Machine-learning estimates, not calculations

formula & method & remark & interface separation energy [J m⁻²] \\
\hline
Ag(100) (Fm$\bar{3}$m)/Ga$_{7}$Te$_{10}$(01$\bar{1}$2) (R32) interface & surrogate r2SCAN+rVV10 & this method failed a lab check: work of separation & 1 \\
V$_{3}$Sn(100) (Pm$\bar{3}$n)/TaN(11$\bar{2}$0) (P$\bar{6}$m2) interface & surrogate r2SCAN+rVV10 & - & 4.5 \\
W(110) (Im$\bar{3}$m)/LiPb(11$\bar{2}$0) (R$\bar{3}$m) interface & surrogate r2SCAN+rVV10 & - & 2.3 \\
R-3m RbLaS2(10-14) on F-43m ZnSe(110) & surrogate r2SCAN+rVV10 & - & 0.4 \\